Estimated by a model fitted to DFT

P-421c Pd4S(110) on Pbca ZnAs(010) by estimated r2SCAN+rVV10 (remark: this method failed a lab check: work of separation) => work of separation 2.61 J/m²
film of body-centered cubic Nb(111) on pyrochlore Bi2Ir2O7(111) by estimated r2SCAN+rVV10 => work of separation 4.02 J/m²